Machine-learning estimates, not calculations

## C [Fd-3m], O on C's site next to interstitial Cl
estimated DFT-HSE06 results
binding energy E_b (O_C⁰ + Cl_i⁺ -> (O_C–Cl_i)⁺, energy released on pairing): 3.76 eV

## baddeleyite-type hafnium dioxide, Ba_Hf–N_i complex
ML-DFT-HSE06 results
binding energy E_b (E_F = E_v + E_g/2, energy released on pairing): 0.84 eV

## Si2N2O [Cmc21], Re on Si's site next to interstitial Co
ML-predicted DFT-HSE06 results
remark: shallow levels aren't counted
charge-state transition level (+/2+) referenced to the VBM: 1.86 eV

## corundum (aluminium oxide), Fe_Al–Li_Al complex
estimated DFT-HSE06 results
remark: shallow levels aren't counted
charge-state transition level (+/2+) referenced to the VBM: 0.36 eV

## bixbyite In2O3 [Ia-3], interstitial Co next to interstitial Cr
surrogate DFT-HSE06 results
remark: shallow levels aren't counted
charge-state transition level (2+/3+) referenced to the VBM: 1.69 eV

## zinc-blende SiGe [F-43m], vacancy of Si next to interstitial Cu, an ordered alloy
ML-estimated DFT-HSE06 results
remark: shallow levels aren't counted
charge-state transition level (0/+) under the CBM: 1.06 eV

## elemental silicon, Lu_Si–S_Si complex
ML-DFT-HSE06 results
binding energy E_b (p-type limit, E_F = E_v, energy released on pairing): 1.33 eV

## α-quartz silicon(IV) oxide [P3221], Na_Si–Te_O complex
ML-estimated DFT-HSE06 results
binding energy E_b (Na_Si³⁻ + Te_O⁰ -> (Na_Si–Te_O)³⁻, energy released on pairing): 1.5 eV